1. BaZr2O5 (R-3), (12-32) surface: ML-r²SCAN specific surface energy 0.91 J/m^2
2. La3Ag4V4 (Immm, orthorhombic), (114) surface: ML-r²SCAN E_vac − EF 3.35 eV
3. Ag4CdSi2Te7 (Cc, monoclinic), O_i: an ML model of the study of a defect (r2SCAN, against HSE06's band edges) (remark: further charges may be stable) ΔEf of the defect at midgap under optimal growth conditions for its formation 1.98 eV
4. Hf4C3N (I4/mmm): ML-r²SCAN formation enthalpy -1.35 eV/atom
5. ordered Hg0.8Zn0.2S (R3m, rhombohedral), S_Hg: ML-r2SCAN with HSE06 band edges (remark: further charges may be stable) (+/0) level relative to the valence band maximum 0.47 eV
6. YBi7V24O72 (C2), at 300 K: ML-r²SCAN isotopically pure lattice thermal conductivity 0.88 W/m·K
7. t-ZrO2(100)/InSe(0001) [P63/mmc] junction: ML-r2SCAN+rVV10 with HSE06 band edges valence band lineup (film measured from the substrate) -1.09 eV
8. Pnma Ru4Si3(001) on Fm-3m KBr(110): ML-r2SCAN+rVV10 with HSE06 band edges (remark: this method failed a lab check) Schottky barrier to the conduction band 2.07 eV